{"compound": "Ag2HgSiSe2O2", "space_group": "C2, no. 5", "method": "ML-HSE06", "birefringence δ": 0.193}